Estimates, from a fitted model

# ML-estimated formation enthalpy [eV per atom]; ML-estimated melting temperature [K]; ML-estimated thermal conductivity [W/(m K)]; ML-estimated bulk modulus [GPa]
CCuS3: -0.04 684 1.95 25.5
BaNi2: -0.06 1161 11.0 60
CaBi12S15Cl8: -0.71 921 0.70 33.8
Co3IrO (Pm-3m): -0.39 1578 13.1 216
IrN0.9409O0.0291: 0.19 1835 49.1 331
V3Se7: -0.70 1185 2.19 43.7
AsCuF16Fe3: -2.32 699 2.19 22.3
LuB0.6825C0.2275: -0.59 2053 20.9 110
Rb3AlH6: -0.31 748 1.57 16.8
Pd2Zr (P63/mmc): -0.78 1803 16.4 153
As3Zr: -0.72 1498 7.1 103
LaAl0.1Ni4.9: -0.27 1619 32.8 135
Ga3Nd4: -0.61 1266 1.56 56
N2O4Si2W: -2.05 1535 9.3 68
AsTl (Pm-3m): 0.00 663 11.4 48.5
Nb2Cr2CuO9: -2.44 1819 2.54 166
AlGeH2O5Tl: -1.87 957 1.67 45.0
BaCl2O6 (C2/c): -0.89 621 1.59 27.1
CdP (Pnma): -0.18 1023 2.33 66
Cl6Cs2LaLi: -2.51 994 0.67 21.0
GdTb2: -0.08 1504 6.4 39.4
BPt3: -0.19 1496 32.4 264